Machine-learning estimates (not first-principles results)

Formula; Space group; Case; Theory; Remark; Result
rhombohedral BeRuO3; R-3c; (10-11)-oriented surface; ML-r2SCAN; -; work function 5.34 eV
ZnO(0001) with a Cu2Sb overlayer; -; -; ML-r2SCAN; -; interface energy 0.93 J/m²
orthorhombic YScAl2O6; Pmc21; neutral missing O atom (VO), O-rich chemical potentials; ML-r2SCAN; -; formation energy 6.96 eV
Na3SbS4; I-43m; Sb vacancy; ML-HSE06; further charges may be stable; transition level above valence band (0/-1) 1.96 eV
Cu2ZnSiTe3S; Cm; Al on Si's site; ML-HSE06; further charges may be stable; transition level above valence band (0/-1) 0.04 eV
rhombohedral ScBiAl2O6; R3; -; ML-r2SCAN; -; electronic permittivity by r2SCAN 4.76
monoclinic stannous hydroxychloride; C2/m; missing Cl atom (VCl); ML-r²SCAN+rVV10 with HSE06 band edges; further charges may be stable; transition level above valence band (+1/0) 2.39 eV
KTa0.5Sb0.5O3/K0.5Na0.5Ta0.75Nb0.25O3 on GdScO3(001); -; -; an ML model of a dielectric-dependent hybrid + spin-orbit coupling; this method failed a lab check; hole barrier from the first layer into the second -0.37 eV
N18H14Se; C2/c; -; ML-r²SCAN+rVV10; -; hole mass 12.7 m_e
Y0.5La0.5ScO3/K0.5Ag0.5Ta0.25Nb0.75O3 interface (substrate: SrTiO3(001)); -; -; an ML model of a dielectric-dependent hybrid + spin-orbit coupling; this method failed a lab check; electron barrier from the first layer into the second -3.30 eV
cubic Cs2NaLuCl6; Fm-3m; -; ML-r²SCAN+rVV10; -; hole mass 2.41 m_e
triclinic diantimony triselenide; P-1; substitutional F impurity at the Se site (FSe); ML-DD-RSH-CAM; further charges may be stable; transition level above valence band (+1/0) 1.22 eV